Approximate values from a learned model for materials that may not exist (not simulated directly)

ML-DFT (r2SCAN) run on tetragonal MnSe (P42/mmc, tetragonal) finished: high-frequency dielectric constant ε∞ (r2SCAN) = 5.89
ML-DFT (r2SCAN) run on MgZnPN3 (Cc) finished: high-frequency dielectric constant ε∞ (r2SCAN) = 4.48
an ML model of a dielectric-dependent hybrid + SOC run on K0.5Ag0.5TaO3/PbZr0.75Ti0.25O3 on SrZrO3(001) (remark: this method failed a lab check) finished: conduction band step from K0.5Ag0.5TaO3 to PbZr0.75Ti0.25O3 = 0.35 eV
ML-DFT (r2SCAN) run on monoclinic CuCrO4 (P21/c, monoclinic) finished: effective mass of holes = 5.9 m_e
ML-DFT (r2SCAN) run on glassy Zr–Si–N–H (41 at.% Zr, 23 at.% Si, 13 at.% N and 23 at.% H, density 2.413 g/cm³) (remark: a learned potential made the glass) finished: static relative permittivity εr = 17.7
an ML model of a dielectric-dependent hybrid + SOC run on LaLu0.5Al0.5O3/PbHfO3 heterojunction, strained to BaSnO3 (001) (remark: this method failed a lab check) finished: conduction band step from LaAl0.5Lu0.5O3 to PbHfO3 = -2.41 eV
ML-r2SCAN+rVV10 with HSE06 band edges run on h-BN monolayer in contact with Nb2CS2 (remark: this method failed a lab check) finished: n-SBH = 3.98 eV
ML-r2SCAN+rVV10 run on orthorhombic CaSr2As4 (Fdd2, orthorhombic) finished: average electron effective mass = 0.44 m_e